Values estimated by a neural network.

Compound	Space group	System	Method	Remark	Result
a-ZrO₂/crystalline MoAlN₂ interface	-	-	ML-r2SCAN meta-GGA	a learned potential made the glass	rigid work of separation 2.8 J m-2
Hf2TiN3	Immm	(101) surface	ML-r2SCAN meta-GGA	-	ΔE_ads(CO) at the r²SCAN level -2.0 eV